Please note that all values here are machine-learned estimates of the indicated method's results, not actual calculations or measurements. Some random noise has been added.

The predicted pair binding energy for neutral pair from neutral constituents (positive = bound) for Al on Ti's site next to interstitial Au in anatase TiO2 (I41/amd), using ML-HSE06, is 0.9 eV.
System: a Pd$_{i}$-Cl$_{O}$ pair in anatase titanium dioxide; functional: ML-HSE06; E$_{b}$ (positive = bound) for neutral defects: -0.1 eV.
The binding energy (positive if they attract) (between neutral defects) for the vanadium interstitial paired with C replacing N in hexagonal BN, according to ML-HSE06, is 3.94 eV.
The ML-HSE06 prediction for the binding energy (positive if they attract) (between neutral defects) of the Bi_O–Fe_Zr pair in zircon-type ZrSiO4 is about 6.29 eV.
The neutral-state binding energy obtained with ML-HSE06 for Au substituting for Mo in the first coordination shell of an added Nb atom on top of the layer in MoSe2 monolayer is 5.1 eV.
Entry for a vacancy of O next to interstitial Co in HfSiO4 (I41/amd): ML-HSE06 binding energy (positive if they attract) (between neutral defects) = about 3.7 eV.
The ML-HSE06 value of the binding energy of the complex (neutral defects, positive = bound) for a defect pair of a vanadium interstitial defect and an Al self-interstitial in θ-Al2O3 is about -0.1 eV.
